Within ML-HSE06 + spin-orbit coupling, the GaAsSb (68.75% Sb)/AlGaAs (37.5% Al) heterojunction, pseudomorphic on GaAs(001) (remark: this method failed a lab check) is found to have a ΔEv (first layer relative to the second layer) of 1.1 eV.
Within ML-HSE06 + spin-orbit coupling, the InAs/AlAsSb (25% Sb) heterojunction, pseudomorphic on In0.375Ga0.625P(001) (remark: this method failed a lab check) is found to have a ΔEv (first layer relative to the second layer) of 0.4 eV.